Properties predicted by machine learning for real and hypothetical materials (not first-principles results).

When Ni2AsI (I-42d) is calculated with ML-HSE06+D3, the formation enthalpy is -0.20 eV atom⁻¹.
When YNi₄Sb₂ (I4/mcm) is calculated with ML-DFT-r2SCAN, the formation enthalpy is -0.42 eV atom⁻¹.
When U₂AuAl (Pmmm) is calculated with ML-DFT-r2SCAN, the formation enthalpy is -0.28 eV atom⁻¹.
When Cd₂₉In₂Se₂₄S₈ (P-42m) is calculated with ML-r²SCAN+rVV10, the formation enthalpy is -0.72 eV atom⁻¹.